# Estimates from a network trained on simulations for known or invented materials (not calculations)

When amorphous gallium zinc indium oxide (Zn/(Ga+Zn+In) = 0.37, In/(Ga+Zn+In) = 0.18) is calculated with ML-r²SCAN (remark: a learned potential made the glass), the static dielectric constant is 12.8.
When La3Pd2Zn9 [R3] is calculated with ML-r2SCAN, quasi-harmonic to first order, the mean linear thermal expansion coefficient at 300 K from r2SCAN is 16.7 10⁻⁶/K.
When ScAs3O9 [Cc] (temperature: 300) is calculated with ML-r²SCAN, the isotopically pure average lattice thermal conductivity at 300 K (r2SCAN, BTE) is 1.74 W/(m·K).
When amorphous Zr70Nb20Ti10 oxide is calculated with ML-r2SCAN+rVV10 (remark: a learned potential made the glass), the modulus of elasticity is 127 GPa.
When the (001) surface of PdAuF5 [P-1] (from the bulk band edges) is calculated with ML-HSE, the IP is 8.32 eV.
When β-Al1.5In0.5O3/β-In0.25Ga1.75O3 on β-Al0.5Ga1.5O3(010) is calculated with an ML model of a dielectric-dependent hybrid with spin–orbit coupling (remark: this method failed a lab check), the valence-band edge of β-Al1.5In0.5O3 above that of β-In0.25Ga1.75O3 is -0.19 eV.
When yttrium (0001)/α-In2Se3 monolayer (octahedral indium down) is calculated with ML-r2SCAN+rVV10 with HSE06 band edges (remark: this method failed a lab check), the Schottky barrier Φ_n is 0.05 eV.
When amorphous Ni54Si46 at 2.413 g/cm³ is calculated with ML-r2SCAN+rVV10 (remark: a learned potential made the glass), the per-atom formation energy is -0.21 eV/atom.
When B [P63/mmc] is calculated with ML-r2SCAN+rVV10, the estimated energy gap is 1.20 eV.
We ran ML-r2SCAN+rVV10 on amorphous B94Y6 oxide (remark: a learned potential made the glass) and found that its per-atom formation energy is -2.66 eV/atom.
When the tetragonal zinc silicon arsenide (110)/cubic aluminum arsenide (110) interface is calculated with ML-r2SCAN+rVV10 with HSE06 band edges, the valence-band edge of ZnSiAs2 above that of AlAs is 0.48 eV.
We ran ML-HSE on Mn2SiS3O [P-4] and found that its high-frequency dielectric constant ε_∞ is 4.50.
We ran ML-HSE on Ca2Mg5Fe3TeH22 [Pna21] and found that its high-frequency dielectric constant ε_∞ is 4.37.
When the neutral O vacancy (VO) in NiGe(BO3)2 [R-3] (oxygen-rich environment) is calculated with ML-r2SCAN+U, the formation energy is 6.21 eV.
When AgNiCoF6 [C2/c] is calculated with ML-r2SCAN+U (remark: without LO-TO splitting), the highest-frequency Γ mode without LO–TO splitting is 500 cm^-1.
We ran ML-r2SCAN with hybrid band edges on amorphous Al1O0.33N0.78 on monolayer WSe2 (remark: a learned potential made the glass; this method failed a lab check) and found that its conduction-band edge of Al1O0.33N0.78 above that of WSe2 is 0.95 eV.
We ran ML-HSE06 with spin–orbit coupling on the interface of In0.25Ga0.75As0.0625Sb0.9375 with AlxGa1−xSb (x = 0.6875), coherently strained to (110)-oriented InP (remark: this method failed a lab check) and found that its conduction-band edge of Al0.6875Ga0.3125Sb above that of In0.25Ga0.75As0.0625Sb0.9375 is 0.18 eV.
We ran ML-r²SCAN on VMnB2 [Amm2] (remark: without LO-TO splitting) and found that its highest-frequency Γ mode without LO–TO splitting is 823 cm^-1.
We ran ML-r2SCAN+rVV10 on HfAlTe9Pt5 [R-3m] and found that its shear modulus μ is 22.6 GPa.
We ran ML-HSE on amorphous silicon scandium yttrium oxynitride (Si0.65Sc0.31Y0.04O0.912N0.608) (remark: a learned potential made the glass) and found that its estimated gap with tail states is 4.18 eV.
We ran ML-r²SCAN on Ba24HgHf5O36 [P-3] and found that its average electron effective mass is 6.3 m_0.
When FeCuNiRh3 [P-62m] is calculated with ML-r²SCAN, the plasma frequency ω_p is 4.46 eV.
We ran ML-r2SCAN+rVV10 on orthorhombic cesium peroxide (011) with a cubic rubidium fluoride (100) overlayer (remark: this method failed a lab check) and found that its work of separation is 0.19 J m⁻².
When amorphous Si0.93Y0.07Ox is calculated with an ML model of a learned potential, the specific mass is 2.35 g cm⁻³.
When a (31-1)-oriented Zr2Pd surface [C2/m] is calculated with ML-r²SCAN, the E_vac − E_F is 3.88 eV.
We ran an ML model of a learned potential on amorphous silicon lanthanum oxynitride (Si0.73La0.27O1.427N0.292) and found that its specific mass is 3.64 g cm⁻³.
We ran ML-HSE on Cr on Sb's site in B3SbO7 [P-1] (remark: further charges may be stable) and found that its (1+/0) CTL above the VBM is 0.54 eV.
When cubic bismuth germanate (110) with a tetragonal copper indium sulfide (101) overlayer is calculated with ML-r2SCAN+rVV10 (remark: this method failed a lab check), the work of separation is 0.86 J m⁻².
When B2GeO5 [Cmcm] (temperature: 300 K) is calculated with ML-r²SCAN, the isotopically pure lattice thermal conductivity is 9.3 W/(m·K).
We ran ML-r²SCAN on CaMgSeS [R32] and found that its hole mass is 0.92 m_0.
When the Ag(H) alloy at 550 K is calculated with ML-r²SCAN, the Gibbs free energy of grain boundary segregation is 0.00 eV.
We ran ML-RPBE on the (001) surface of C10H10O3 [P-1] and found that its RPBE adsorption energy of O is 2.32 eV.